Surrogate-model predictions

Crystal & Method & Work of separation [J/m²] \\
\hline
anti-K2NiF4-type Ca$_{4}$P$_{2}$O(001) deposited on tetragonal Sr$_{2}$ZnN$_{2}$(001) & surrogate r2SCAN+rVV10 & 0.68 \\